formula; method; remark; ΔE_form [eV atom⁻¹]
a-Si₂₀Sb₁₂S₆₈; ML-r2SCAN+D3; a learned potential made the glass; -0.45
a-As₄₈Ga₇Te₂₆S₁₉; ML-r2SCAN+D3; a learned potential made the glass; -0.03
a-Y₀.₅₈Si₀.₄₂O₀.₈₅₅N₀.₅₇; ML-r2SCAN meta-GGA; a learned potential made the glass; -2.64
amorphous Si44Al30Ta26 oxide; ML-r2SCAN meta-GGA; a learned potential made the glass; -2.96
a-Si₀.₈₅Sc₀.₁₅O₀.₉₆₂N₀.₆₄₂; ML-r2SCAN meta-GGA; a learned potential made the glass; -2.19
amorphous 65TiO₂–28SrO–7SiO₂ (mol%); ML-r2SCAN meta-GGA; a learned potential made the glass; -3.07
amorphous 57GeO₂–21.9Al₂O₃–10.6Sc₂O₃–10.6TiO₂ (mol%); ML-r2SCAN meta-GGA; a learned potential made the glass; -2.73
amorphous Al59Gd25Ta16 oxide; ML-r2SCAN meta-GGA; a learned potential made the glass; -3.19
amorphous Se68Zn32 oxide; ML-r2SCAN meta-GGA; a learned potential made the glass; -1.64
amorphous As47Sc34Mg19 oxynitride with 31% N; ML-r2SCAN meta-GGA; a learned potential made the glass; -2.13
a-Si₀.₇₃Ta₀.₂Ti₀.₀₇O₁.₅₂₇N₀.₃₈₂; ML-r2SCAN meta-GGA; a learned potential made the glass; -2.48
amorphous 83.3MgO–12.5SiO₂–4.2Al₂O₃ (mol%); ML-r2SCAN meta-GGA; a learned potential made the glass; -2.85